Surrogate-model predictions

Pm-3n V3Ge(100) on R-3 MgPSe3(0001) by ML-r2SCAN+rVV10 (remark: this method failed a lab check: work of separation) → work per unit area to separate the interface into two free surfaces 2.3 J/m²
Im-3m Li(110) on I4/mmm SrGa4(101) by ML-r2SCAN+rVV10 → work per unit area to separate the interface into two free surfaces 1.9 J/m²
Fm-3m CaF2(111) with a Cmcm ZrGe2(010) overlayer by ML-r2SCAN+rVV10 (remark: this method failed a lab check: work of separation) → work per unit area to separate the interface into two free surfaces 0.6 J/m²
PbWO4(101)/Tl(0001) interface by ML-r2SCAN+rVV10 (remark: this method failed a lab check: a work of adhesion's change between two substrates) → reversible work per unit area to separate the interface into two free surfaces 0.4 J/m²
R-3c Ni3C(10-14) with a Cmcm ScGe(010) overlayer by ML-r2SCAN+rVV10 → work per unit area to separate the interface into two free surfaces 3.6 J/m²
I-42d ZnSnP2(110) with a Fm-3m TaN(100) overlayer by ML-r2SCAN+rVV10 (remark: this method failed a lab check: work of separation) → work per unit area to separate the interface into two free surfaces 1.5 J/m²
Pnma LaInO3(110) with a Pbcm CaNb2O4(010) overlayer by ML-r2SCAN+rVV10 → work per unit area to separate the interface into two free surfaces 2 J/m²
RuB2(210)/Be(0001) interface by ML-r2SCAN+rVV10 (remark: this method has passed no lab check, and failed one on pairs that react) → reversible work per unit area to separate the interface into two free surfaces 3.4 J/m²
C2/c CaAl4O7(100) with a Fm-3m Cu(110) overlayer by ML-r2SCAN+rVV10 (remark: this method failed a lab check: work of separation) → work per unit area to separate the interface into two free surfaces 0.9 J/m²
P-4m2 InGaAs2(112) [zincblende (110)] with a Fm-3m HfC(100) overlayer by ML-r2SCAN+rVV10 (remark: this method failed a lab check: work of separation) → work per unit area to separate the interface into two free surfaces 1 J/m²
Pnma TiB(210) with a Pm-3m LaCd(100) overlayer by ML-r2SCAN+rVV10 → work per unit area to separate the interface into two free surfaces 2.6 J/m²
Pm-3m FeCo(110) with a Pm-3n W(110) overlayer by ML-r2SCAN+rVV10 → work per unit area to separate the interface into two free surfaces 4.9 J/m²
CuPd(110) on WSi2(001) (molybdenum disilicide structure) by ML-r2SCAN+rVV10 (remark: this method has passed no lab check, and failed one on pairs that react) → reversible work per unit area to separate the interface into two free surfaces 4 J/m²
Pca2_1 CoAsS(010) with a P6_3/m Sr3GaN3(0001) overlayer by ML-r2SCAN+rVV10 → work per unit area to separate the interface into two free surfaces 0.8 J/m²
I4/m Ti5Te4(100) on Fm-3m ThN(100) by ML-r2SCAN+rVV10 → work per unit area to separate the interface into two free surfaces 0.8 J/m²
I4/mmm MoSi2(001) with a Pm-3m AuZn(100) overlayer by ML-r2SCAN+rVV10 → work per unit area to separate the interface into two free surfaces 3 J/m²
Ta2O5(100)/NiAl(110) interface by ML-r2SCAN+rVV10 (remark: this method failed a lab check: a work of adhesion's change between two substrates) → reversible work per unit area to separate the interface into two free surfaces 0.8 J/m²
Imm2 Cu2SnTe3(010) with a P6/mmm LaGa2(10-11) overlayer by ML-r2SCAN+rVV10 → work per unit area to separate the interface into two free surfaces 1.4 J/m²
Pnma Ir2Si(001) on R-3m NaErS2(0001) by ML-r2SCAN+rVV10 (remark: this method failed a lab check: work of separation) → work per unit area to separate the interface into two free surfaces 0.7 J/m²
P6/mmm ScB2(10-11) with a Fm-3m NbN(100) overlayer by ML-r2SCAN+rVV10 → work per unit area to separate the interface into two free surfaces 2.5 J/m²
Mg(0001) on B-ended ZrB2(0001) (aluminium diboride structure) by ML-r2SCAN+rVV10 (remark: this method has passed no lab check, and failed one on pairs that react) → reversible work per unit area to separate the interface into two free surfaces 4 J/m²
Fm-3m La(110) with a P6/mmm HfB2(10-11) overlayer by ML-r2SCAN+rVV10 → work per unit area to separate the interface into two free surfaces 2.9 J/m²
R3m BaTiO3(11-20) with a Fm-3m Co2MnSn(110) overlayer by ML-r2SCAN+rVV10 (remark: this method failed a lab check: work of separation) → work per unit area to separate the interface into two free surfaces 1.6 J/m²
Fm-3m Al(111) with an Im-3m Nb(100) overlayer by ML-r2SCAN+rVV10 → work per unit area to separate the interface into two free surfaces 3.7 J/m²
Pm-3m PrHg(110) with a Cmcm TiSi2(021) overlayer by ML-r2SCAN+rVV10 → work per unit area to separate the interface into two free surfaces 2.2 J/m²
Pm-3m TmAu(110) with an Imma BaAg2(112) overlayer by ML-r2SCAN+rVV10 → work per unit area to separate the interface into two free surfaces 1.6 J/m²
B-terminated ScB2(11−21)/Sr(111) interface by ML-r2SCAN+rVV10 (remark: this method has passed no lab check, and failed one on pairs that react) → reversible work per unit area to separate the interface into two free surfaces 2.2 J/m²
P4/nmm LaCuOS(001) with a Fm-3m YP(100) overlayer by ML-r2SCAN+rVV10 (remark: this method failed a lab check: work of separation) → work per unit area to separate the interface into two free surfaces 1.9 J/m²
P6/mmm TaB2(0001) with a Fd-3m NdPt2(110) overlayer by ML-r2SCAN+rVV10 → work per unit area to separate the interface into two free surfaces 4.3 J/m²
P-31m Ta2N(10-10) with an I4/mcm Zr2Ni(101) overlayer by ML-r2SCAN+rVV10 → work per unit area to separate the interface into two free surfaces 4.4 J/m²
F-43m CdSe(110) with a Cmcm HfSi2(010) overlayer by ML-r2SCAN+rVV10 (remark: this method failed a lab check: work of separation) → work per unit area to separate the interface into two free surfaces 1.5 J/m²
BaO-terminated BaSnO3(001)/Ag(001) interface by ML-r2SCAN+rVV10 (remark: this method failed a lab check: a work of adhesion's change between two substrates) → reversible work per unit area to separate the interface into two free surfaces 0.6 J/m²